Crystal	Symmetry	System	Method	κ_L along c [W/m·K]
CuLaPbTe3	#11	at 300 K	ML-r2SCAN+rVV10	0.6
Y2CaO4	#62	at 300 K	ML-r2SCAN	2.1
Sr4SbAsO	#107	at 300 K	ML-r2SCAN	1.5
LuAsO3	Pnma	at 300 K	ML-r2SCAN+U	6
Y2Se2S	Cmc21	at 300 K	ML-r2SCAN+rVV10	2.1
SnNiY2Se6	#14	at 300 K	ML-r2SCAN	1.1
GaCa3Fr3P4	#186	at 300 K	ML-r2SCAN+rVV10	1.1
InZn2NS2	#44	at 300 K	ML-r2SCAN	19
W3Ca2Se8	#186	at 300 K	ML-r2SCAN+U	1.8
Cd2SrBaSb2O	#107	at 300 K	ML-r2SCAN+rVV10	1.1
GaAgO2	#166	at 300 K	ML-r2SCAN+U	30
Ni2AlCr3S8	R-3m	at 300 K	ML-r2SCAN	12